Al2Ge2O7 [Fd-3m, No. 227], Ga_{Al} center, growth conditions giving the lowest defect formation energy / ML-r²SCAN with HSE06 band edges (remark: further charges may be stable) / formation energy (E_F = E_g/2): 0.28 eV
ordered ZnSe0.75S0.25 [R3m, No. 160], Co_{Zn} center, growth conditions giving the lowest defect formation energy / ML-r²SCAN with HSE06 band edges (remark: further charges may be stable) / formation energy (E_F = E_g/2): 0.09 eV
Mg3CaS4 [P4/mmm, No. 123], v_{Mg} center, growth conditions giving the lowest defect formation energy / ML-r²SCAN with HSE06 band edges (remark: further charges may be stable) / formation energy (E_F = E_g/2): 0.11 eV
Ga3Te3Mo4W2Se6 [P63/mcm], Mo vacancy, in the growth that favours it most / ML-r²SCAN+rVV10 with HSE06 band edges (remark: further charges may be stable) / formation energy (E_F = E_g/2): 2.69 eV
In6TeO12 [R-3], F on O's site, in the growth that favours it most / ML-r²SCAN with HSE06 band edges (remark: further charges may be stable) / formation energy (E_F = E_g/2): -0.93 eV
In2S3 [R3m], In on S's site, in the growth that favours it most / ML-r²SCAN with HSE06 band edges (remark: further charges may be stable) / formation energy (E_F = E_g/2): 0.21 eV
TiO2 [P21/c], Si on Ti's site, in the growth that favours it most / ML-r²SCAN with HSE06 band edges (remark: further charges may be stable) / formation energy (E_F = E_g/2): 1.69 eV
Cu2S [R-3m, No. 166], Cl_{S} center / an ML model of the study of a defect (r²SCAN, against HSE06's band edges, with one trapped carrier's self-interaction removed) (remark: further charges may be stable) / mid-gap defect formation energy in the most favourable chemical-potential limit: 1.39 eV
KVO3 [Pbcm, No. 57], H_{i} center / an ML model of the study of a defect (r²SCAN, against HSE06's band edges) (remark: further charges may be stable) / mid-gap defect formation energy in the most favourable chemical-potential limit: 0.04 eV
ZnAl2GeSb4 [I-42m], Sb vacancy, in the growth that favours it most / ML-r²SCAN with HSE06 band edges (remark: further charges may be stable) / formation energy (E_F = E_g/2): 2.61 eV
Cu2HgGeSeS3 [Cm], F on S's site, in the growth that favours it most / ML-r²SCAN with HSE06 band edges (remark: further charges may be stable) / formation energy (E_F = E_g/2): 0.85 eV
Ba2V2O7 [P-1, No. 2], P_{V} center / an ML model of the study of a defect (r²SCAN, against HSE06's band edges) (remark: further charges may be stable) / mid-gap defect formation energy in the most favourable chemical-potential limit: 0.34 eV
La3ScO6 [R-3, No. 148], La_{Sc} center, growth conditions giving the lowest defect formation energy / ML-r²SCAN with HSE06 band edges (remark: further charges may be stable) / formation energy (E_F = E_g/2): 0.59 eV
Tl2CuVSe4 [P-1, No. 2], Lu_{Tl} center, growth conditions giving the lowest defect formation energy / ML-r²SCAN with HSE06 band edges (remark: further charges may be stable) / formation energy (E_F = E_g/2): 1.83 eV
Sr2B4O9I2 [C2/m, No. 12], v_{I} center, growth conditions giving the lowest defect formation energy / ML-r²SCAN with HSE06 band edges (remark: further charges may be stable) / formation energy (E_F = E_g/2): 0.87 eV
BS2 [P21/c, No. 14], v_{B} center, growth conditions giving the lowest defect formation energy / ML-r²SCAN+rVV10 with HSE06 band edges (remark: further charges may be stable) / formation energy (E_F = E_g/2): 1.39 eV
Ba6SrZr(BiO3)6 [R-3], Li on Sr's site, in the growth that favours it most / ML-r²SCAN with HSE06 band edges (remark: further charges may be stable) / formation energy (E_F = E_g/2): 0.25 eV
Zn2Si2As3P [C2], Al on Zn's site, in the growth that favours it most / ML-r²SCAN with HSE06 band edges (remark: further charges may be stable) / formation energy (E_F = E_g/2): 0.50 eV
RbAsO3 [C2/m, No. 12], v_{O} center, growth conditions giving the lowest defect formation energy / ML-r²SCAN with HSE06 band edges (remark: further charges may be stable) / formation energy (E_F = E_g/2): 0.80 eV
Y3InO6 [R-3, No. 148], H_{i} center / an ML model of the study of a defect (r²SCAN, against HSE06's band edges) (remark: further charges may be stable) / mid-gap defect formation energy in the most favourable chemical-potential limit: 0.90 eV
ZnGeO3 [R-3, No. 148], Ru_{i} center / an ML model of the study of a defect (r²SCAN, against HSE06's band edges) (remark: further charges may be stable) / mid-gap defect formation energy in the most favourable chemical-potential limit: 3.29 eV
Rb2AgSb [Cmcm, No. 63], Zr_{Sb} center, growth conditions giving the lowest defect formation energy / ML-r²SCAN+rVV10 with HSE06 band edges (remark: further charges may be stable) / formation energy (E_F = E_g/2): 2.74 eV
Be2Ge2AsP3 [C2, No. 5], Si_{As} center, growth conditions giving the lowest defect formation energy / ML-r²SCAN with HSE06 band edges (remark: further charges may be stable) / formation energy (E_F = E_g/2): 1.28 eV
Zn4TeSe3 [R3m], interstitial Li, in the growth that favours it most / ML-r²SCAN+rVV10 with HSE06 band edges (remark: further charges may be stable) / formation energy (E_F = E_g/2): 0.64 eV
Sm3AgSiS7 [P63, No. 173], v_{Ag} center, growth conditions giving the lowest defect formation energy / ML-r²SCAN+rVV10 with HSE06 band edges (remark: further charges may be stable) / formation energy (E_F = E_g/2): 0.00 eV
InAlN2 [Pna21], Ni on In's site / an ML model of the study of a defect (r²SCAN, against HSE06's band edges) (remark: further charges may be stable) / mid-gap defect formation energy in the most favourable chemical-potential limit: 2.74 eV
SrSnO3 [I4/mcm], In on Sn's site, in the growth that favours it most / ML-r²SCAN with HSE06 band edges (remark: further charges may be stable) / formation energy (E_F = E_g/2): 0.65 eV
Mg2HgO3 [C2/m], La on Hg's site, in the growth that favours it most / ML-r²SCAN with HSE06 band edges (remark: further charges may be stable) / formation energy (E_F = E_g/2): 2.23 eV
Ag4SiO4 [P42/n, No. 86], v_{Si} center, growth conditions giving the lowest defect formation energy / ML-r²SCAN with HSE06 band edges (remark: further charges may be stable) / formation energy (E_F = E_g/2): 4.18 eV
Rb3AsSe4 [Pnma, No. 62], v_{As} center, growth conditions giving the lowest defect formation energy / ML-r²SCAN with HSE06 band edges (remark: further charges may be stable) / formation energy (E_F = E_g/2): 1.29 eV
CsBiS2 [R-3m, No. 166], v_{Cs} center, growth conditions giving the lowest defect formation energy / ML-r²SCAN+rVV10 with HSE06 band edges (remark: further charges may be stable) / formation energy (E_F = E_g/2): 0.28 eV
In2O3 [Ia-3], Ge on In's site, in the growth that favours it most / ML-r²SCAN with HSE06 band edges (remark: further charges may be stable) / formation energy (E_F = E_g/2): -1.32 eV